However they are worded, all statements below give machine-learned estimates of the named method's results, not calculations or measurements. Some random noise has been added.

For the Na(110)/TaN-terminated ε-TaN-structured TaN(0001) junction incorporating a sheet density of 3.2e14 C atoms per cm² (remark: not checked against measurements), the estimated r²SCAN relaxed film-substrate work of separation is 1.5 J/m².
This section concerns Ta-terminated Ta2B(001) covered first with an amount of B equivalent to 2/3 ML and then with Nb(110) (remark: not checked against measurements), whose interfacial work of separation in estimated r²SCAN is 5.0 J/m².
Checked the estimated r²SCAN+rVV10 work of separation (relaxed separated slabs minus the joined interface, per unit area, with the impurity on its preferred side) for a film of Ti(0001) on NbO(110) with H at an areal density of 11.3 nm^-2 at the interface (remark: this method has passed no lab check, and failed one on pairs that react) and got 3.4 J/m².
Estimated r²SCAN puts the relaxed separation work for Ag(111) on Ta-terminated tungsten carbide-structured TaN(10-11) with 0.75 ML of C where the two meet (remark: not checked against measurements) at 1.4 J/m².
For the relaxed work of separation (impurity left on the energetically preferred surface) for an overlayer of Ru(0001) on baddeleyite-structured HfO2(111) with Ti impurities at 4.1e14 cm⁻² at the buried interface (remark: this method failed a lab check: a work of adhesion's change between two substrates), the estimated r²SCAN+rVV10 value is 1.6 J/m².
Checked the estimated r²SCAN relaxed separation work for the Ir(111)/quartz-structured GeO2(0001) interface after the addition of 1.3e15 atoms/cm² of Cr (remark: not checked against measurements) and got 1.6 J/m².
The value we adopt for the estimated r²SCAN relaxed work of separation of the Sn(100)/Ta2O5(100) interface after the addition of N at a dose of 3.7e14 cm^-2 (remark: not checked against measurements) is about 0.7 J/m².
This section concerns an interface holding 7.8 atoms of F per square nanometre between Al(111) and MgB-terminated MgB2(10-14) (remark: not checked against measurements), whose interfacial work of separation in estimated r²SCAN is 0.52 J/m².
In this work, the interfacial work of separation (both surfaces relaxed, impurity retained by the one that binds it more strongly) for baddeleyite-structured HfO2(-111) coated with Mg(0001), with 4.6 Cl atoms per square nanometre at the boundary (remark: this method failed a lab check: a work of adhesion's change between two substrates) at the estimated r²SCAN+rVV10 level is 0.8 J/m².
With exchange and correlation described by estimated r²SCAN, the interfacial work of separation for the La(111)-on-W-terminated WC(0001) interface carrying an amount of B equivalent to 1.14 ML (remark: not checked against measurements) is 3.8 J/m².
Within the estimated r²SCAN approximation, the relaxed adhesion energy (work per area to split the interface, minimized over which surface keeps the impurity) for Rh(111) in contact with Sr-terminated SrHfO3(101) across an interface containing Si at 0.57 monolayer coverage (remark: not checked against measurements) takes the value 1.7 J/m².
Modelling Rh(111)/MgO(110) with B impurities at 6.4e14 cm⁻² between film and substrate (remark: this method failed a lab check: a work of adhesion's change between two substrates) with estimated r²SCAN+rVV10, one finds that the relaxed film-substrate work of separation is 2.9 J/m².
Estimated r²SCAN+rVV10 puts the relaxed work of separation (cost per unit area of detaching the film, with the impurity on the more favourable face) for a layer of Sb(0001) on a substrate of rutile-structured TiO2(110) with S impurities at 1.3e15 cm⁻² sandwiched between them (remark: this method failed a lab check: a work of adhesion's change between two substrates) at 0.4 J/m².
Note on the Co(0001)/ZrSiO4(100) junction incorporating Cl at 0.40 monolayer coverage (remark: not checked against measurements): work of adhesion (energy per area to part the interface into relaxed surfaces, leaving the impurity where the energy is lower) with estimated r²SCAN is about 0.0 J/m².
For the interfacial work of separation of a layer of Au(001) on a substrate of rutile-structured GeO2(100) with 4.0 atoms/nm² of S sandwiched between them (remark: not checked against measurements), estimated r²SCAN yields 0.09 J/m².
